Machine-learning estimates, not calculations

Q: What does estimated r2SCAN+rVV10 give for ThTe(110) on a Ge(110) substrate (remark: this method failed a lab check: work of separation)?
A: The work of interfacial separation is 2 J m-2.